"N2Tb4Te3","ML-estimated static relative permittivity","16.8"
Note that the room-temperature ML-estimated static dielectric constant of AsO4RbZn is 5.1.
Nominal ML-estimated static dielectric constant of Ca0.3Zn0.7O: 12.5
In Br4IRb3Zn, ML-estimated dielectric constant is 4.93.
Typical value at room temperature, ML-estimated static permittivity of Be0.53Mg0.47O: 9